Estimated by a model fitted to DFT

{"compound": "diamond cubic Si", "system": "F substitutional paired with a Pd substitutional", "method": "ML-estimated HSE06 hybrid DFT", "remark": "shallow levels aren't counted", "(+/0) CTL above the VBM [eV]": 0.64}
{"compound": "wurtzite AlN", "space_group": "#186", "system": "N vacancy paired with a Na interstitial defect", "method": "ML-predicted HSE06 hybrid DFT", "remark": "shallow levels aren't counted", "donor ionization energy (+/0) [eV]": 1.97}